Estimated by a model fitted to DFT

According to surrogate r2SCAN+rVV10, Pd(111) deposited on SrCuAs(10-10) (remark: this method failed a lab check: work of separation) has a W_sep of 1.9 J/m2.
According to surrogate r2SCAN+rVV10, TaO2(110) deposited on LaSn3(110) has a W_sep of 1.5 J/m2.
According to surrogate r2SCAN+rVV10, Ir(001) on SrF2(110) (fluorite structure) (remark: this method failed a lab check: a work of adhesion's change between two substrates) has a W_sep of 0.6 J/m2.
At the surrogate r2SCAN+rVV10 level, the La(001)/HfN(001) (rock salt type) interface (remark: this method has passed no lab check, and failed one on pairs that react) shows a W_sep of 2 J/m2.
According to surrogate r2SCAN+rVV10, Ni2In3(0001) deposited on Y4C5(010) has a W_sep of 2.3 J/m2.
According to surrogate r2SCAN+rVV10, Pt3Si(110) deposited on Cu3Sn(100) has a W_sep of 3 J/m2.
According to surrogate r2SCAN+rVV10, Pd4Se(100) deposited on Hf2Te(100) has a W_sep of 3.2 J/m2.
According to surrogate r2SCAN+rVV10, Ag(110) deposited on Ba3In2O6(001) (remark: this method failed a lab check: work of separation) has a W_sep of 1.1 J/m2.
According to surrogate r2SCAN+rVV10, the Pt(001)/ZrO2(110) (polar orthorhombic hafnia structure) interface (remark: this method failed a lab check: a work of adhesion's change between two substrates) has a W_sep of 1.7 J/m2.
According to surrogate r2SCAN+rVV10, Im-3m K(100) on Pm-3m Ni3Ge(100) has a W_sep of 1.3 J/m2.
According to surrogate r2SCAN+rVV10, Sr(10-10) deposited on FeCo(110) has a W_sep of 2.3 J/m2.
At the surrogate r2SCAN+rVV10 level, Immm K2PtS2(011) on I-42d CdGeAs2(100) shows a W_sep of 0.5 J/m2.
At the surrogate r2SCAN+rVV10 level, tetragonal GeO2(100) deposited on Cu2HgSiTe4(110) shows a W_sep of 0.4 J/m2.
At the surrogate r2SCAN+rVV10 level, Ca2SnO4(101) deposited on AgInO2(01-12) shows a W_sep of 1.3 J/m2.
According to surrogate r2SCAN+rVV10, Lu(0001) deposited on Cu2ZnSiS4(010) (remark: this method failed a lab check: work of separation) has a W_sep of 1.9 J/m2.
At the surrogate r2SCAN+rVV10 level, Dy(0001) deposited on ScGe(010) shows a W_sep of 2.1 J/m2.
At the surrogate r2SCAN+rVV10 level, KLuS2(10-14) deposited on Rb2O(110) shows a W_sep of 0.8 J/m2.
According to surrogate r2SCAN+rVV10, WC(10-10) deposited on Co2MnSi(111) has a W_sep of 4.8 J/m2.
At the surrogate r2SCAN+rVV10 level, InTe(111) deposited on Au(100) shows a W_sep of 1.7 J/m2.
At the surrogate r2SCAN+rVV10 level, Cr3C2(001) deposited on hexagonal GaN(11-20) (remark: this method failed a lab check: work of separation) shows a W_sep of 2.9 J/m2.
At the surrogate r2SCAN+rVV10 level, MnPt(101) deposited on Hf3AlN(001) shows a W_sep of 3.5 J/m2.
At the surrogate r2SCAN+rVV10 level, Fm-3m Au(110) on Pnma YCuS2(100) (remark: this method failed a lab check: work of separation) shows a W_sep of 1 J/m2.
At the surrogate r2SCAN+rVV10 level, CrO2(100) deposited on VNi3(101) shows a W_sep of 3.3 J/m2.
According to surrogate r2SCAN+rVV10, Ta2C(01-11) deposited on Ir3Ge7(110) has a W_sep of 3 J/m2.